Formula  Space group  Method  Bulk modulus [GPa]
Cu₁₇Ag₂₃  #1  ML-r2SCAN  123
Sr₄Al₂Mg₃  #12  ML-r2SCAN  24.8